Rough figures, taken from calculations and perturbed at random

Formula	Case	Method	Remark	Result
monoclinic HfO2	one W atom in place of a host Hf atom in the first coordination shell of one S atom in place of a host O atom	approximate HSE06	a level of S_O–W_Hf may be missing	transition level above valence band (+2/+1) 2.62 eV
alpha-Al2O3	N_O substitution beside a Hf_Al substitution	approximate HSE06	Hf_Al–N_O(+4) may not be converged	thermodynamic +4/+2 level above the valence band 0.48 eV
monoclinic ZrO2	nitrogen in place of one oxygen atom paired with a H_i interstitial	approximate HSE06	-	0/-2 thermodynamic level (from VBM) 4.54 eV